According to ML-r²SCAN, Ba2Sr6IrPd [Fm-3m] has a formation energy of -0.2 eV per atom.

At the ML-r²SCAN level, the (30-31) surface of CeMgPt [P-62m] shows a surface energy of 1.1 J/m².